Machine-learning estimates, not calculations

[ML-estimated HSE06] hexagonal BN, one Ba atom in place of a host B atom adjacent to substitutional Li on the B site: binding energy of the complex formed via Ba_B(0) + Li_B(0) → Ba_B–Li_B(0) = 3.2 eV
[surrogate HSE06] HfSiO4 (I41/amd), first-neighbour pair formed by the Si vacancy and an extra Fe atom between lattice sites: fixed-charge binding energy for v_Si(-3) + Fe_i(+1) → v_Si–Fe_i(-2) = 4.91 eV
[ML-estimated HSE06] rutile TiO2, extra Fe atom between lattice sites adjacent to substitutional Sn on the Ti site (remark: shallow levels aren't counted): +1/0 transition level relative to the CBM (downward) = 0.26 eV
[ML-estimated HSE06] cuprite Cu2O, Cd_Cu-La_Cu pair (remark: shallow levels aren't counted): +2/+1 charge-state transition energy above the VBM = 0.92 eV
[ML-estimated HSE06] 2H-WSe2 (P63/mmc), Br_Se-Mn_i complex: binding energy for E_F pinned at the valence band's top = -1.12 eV
[estimated HSE06] orthorhombic Si2N2O, O on the N sublattice and a single S atom replacing N side by side: neutral complex dissociation energy = 2.38 eV
[ML-estimated HSE06] 4H-SiC (P63mc), P_Si-S_Si complex (remark: shallow levels aren't counted): thermodynamic charge transition level (+1/0) from the valence band = 3.05 eV
[estimated HSE06] 2H-AlN, 1NN complex of an extra Na atom between lattice sites with an interstitial H atom (remark: shallow levels aren't counted): +2/0 thermodynamic level below the CBM = 2.98 eV
[ML-HSE06] bulk 2H-WS2, single Ti atom replacing W as a nearest neighbour of C at a site normally held by S: binding energy at E_F = the valence band's top = 0.3 eV
[ML-predicted HSE06] β-Si3N4, C on the N site next to a Zr_Si substitution (remark: shallow levels aren't counted): transition level below conduction band (+1/0) = 4.51 eV
[ML-estimated r2SCAN] InGaAs2 (P-4m2), Zn migration by the interstitial mechanism, ordered zinc-blende, charge 0: migration energy = 0.61 eV
[surrogate HSE06] rutile GeO2, K_Ge substitutional defect with N occupying one O site as its nearest neighbour: neutral binding energy = 1.97 eV
[estimated HSE06] monoclinic Ga2O3, nearest-neighbor pair of iron at a gallium site and substitutional boron on the gallium sublattice (remark: shallow levels aren't counted): transition level below conduction band (+1/0) = 3.38 eV
[surrogate HSE06] bixbyite Y2O3, P_Y-Si_Y pair (remark: shallow levels aren't counted): transition level above valence band (+1/-1) = 4.47 eV
[ML-estimated HSE06] monoclinic HfO2, substitutional K on the Hf sublattice next to a N interstitial: binding energy (positive if they attract) (K_Hf(-3) + N_i(-3) → K_Hf–N_i(-6)) = -1.07 eV
[ML-r2SCAN] ZrO2 (P42/nmc), Co atom at an interstitial site in the +3 charge state, tetragonal: migration enthalpy = 2.63 eV
[ML-predicted HSE06] Si-I, interstitial Li atom directly beside Ru at a site normally held by Si (remark: shallow levels aren't counted): thermodynamic charge transition level (+2/+1) from the valence band = 0.32 eV
[estimated HSE06] wurtzite GaN (P63mc), extra Be atom between lattice sites with the Te-on-N substitution as its nearest neighbour: complex binding energy with E_F at mid-gap = -0.86 eV
[ML-predicted HSE06] Ge-I, one H atom in an interstitial position directly beside Te substituting for Ge: binding energy at E_F = the valence band's top = 0.41 eV
[ML-predicted HSE06] α-Al2O3 (R-3c), Fe replacing an Al atom paired with an extra, interstitial K atom (remark: shallow levels aren't counted): -1/-2 level relative to the VBM = 8.03 eV
[surrogate HSE06] zinc-blende GaAs (F-43m), nearest-neighbour pair of a single Si atom replacing Ga and Li at an interstitial site: pair binding energy (Si_Ga(+1) + Li_i(+1) → Si_Ga–Li_i(+2)) = -0.38 eV
[ML-HSE06] InGaZnO4 (P2/m), Zr_Zn-Na_i complex, an ordered alloy: defect-pair binding energy for Zr_Zn(+2) + Na_i(+1) → Zr_Zn–Na_i(+3) = -0.6 eV
[ML-HSE06] cubic BAs, As_B substitution next to tin at a boron site: binding energy (positive if they attract) (between neutral defects) = 0.01 eV
[surrogate HSE06] zinc-blende AlAs (F-43m), Mn interstitial with Cu at an interstitial site as its nearest neighbour: binding energy (positive if they attract) (Cu_i(+1) + Mn_i(0) → Cu_i–Mn_i(+1)) = 0.36 eV
[ML-HSE06] HfZrO4 (Pc), F-on-O substitution directly beside a single Sr atom replacing Zr, an ordered alloy (remark: shallow levels aren't counted): thermodynamic charge transition level (+2/+1) from the valence band = 0.5 eV
[ML-HSE06] bixbyite In2O3 (Ia-3), complex of Mo replacing an In atom and the O vacancy (remark: shallow levels aren't counted): ε(+3/+2) − E_V = 2.01 eV
[surrogate HSE06] rhombohedral LaAlO3 (R-3c), single Ta atom replacing Al immediately neighbouring a single Si atom replacing O (remark: shallow levels aren't counted): transition level above valence band (+1/0) = 3.21 eV
[surrogate HSE06] rutile SnO2, Al substituting for Sn next to the Ca-on-Sn substitution (remark: shallow levels aren't counted): location of ε(-2/-3) above the valence band edge = 2.13 eV
[ML-predicted r2SCAN] ZnSe (F-43m), interstitial Ru diffusion, zinc-blende, charge 0: rate-limiting migration barrier = 0.84 eV
[ML-estimated HSE06] α-quartz SiO2 (P3221), Sr replacing a Si atom paired with a F interstitial: association energy for Sr_Si(0) + F_i(-1) → Sr_Si–F_i(-1) = 2.01 eV
[ML-r2SCAN] CaF2, Pd interstitial in charge state 0, fluorite-type: rate-limiting migration barrier = 0.77 eV
[ML-r2SCAN] CdTe (F-43m), interstitial Cr atom carrying total charge +1, zinc-blende: long-range migration barrier = 0.46 eV